Estimates, from a fitted model

# ML-estimated band gap [eV]; ML-estimated indentation hardness [GPa]
SrPbS2, 1.95, 1.62
KCs2PS4, 3.64, 0.99
O2Pb0.25Ti0.75, 2.73, 7.7
Ti0.7V0.3O2, 1.48, 9.0
SrLa2ZnO5, 4.75, 6.8
SrSe0.6S0.4, 3.88, 2.08
CrGaTe3, 0.39, 2.16
Zn0.1Ca0.9O (space group Fm-3m), 6.20, 6.0
Ba2Cd2Sn3Hg6S16, 2.14, 1.82
SiH2CBr2, 5.23, 1.30
ZnInAlTe4, 1.82, 2.14
AgSbPbO2.4Se0.6 (space group Pmn2_1), 1.94, 1.81
Cs2LiYBr6, 5.88, 0.70
ZnSc2S3.25Se0.75 (space group Fd-3m), 1.88, 3.85
Cs2P3F17, 10.24, 1.18
Li2H3C3N3O4, 5.10, 1.85
Ba2Ge0.15Si0.85S4, 3.69, 2.28
NaGeP, 1.25, 3.56
NaCr(SeO3)2, 3.04, 3.74
SnNF, 2.63, 8.7
RbTbO2, 5.03, 4.18
Rb0.25Cs0.75H, 4.19, 0.87
Al0.97In0.03As0.56Sb0.44, 1.66, 4.67
Lu3S4O12F0.95H0.05, 5.71, 4.03
AlF2O3ScSr, 5.98, 6.4
KLa9Ga4Pd3Se23, 1.45, 3.23
Cl2Co2.3Mg0.7O10Se4, 3.60, 2.96
RbNb2S10As, 1.81, 1.80
SrInLiS3, 3.23, 2.21
KLi2As, 1.52, 1.95
RbTi0.52W1.48O6, 3.29, 5.1
K2Ba0.95Pb0.05P2S6, 3.52, 1.42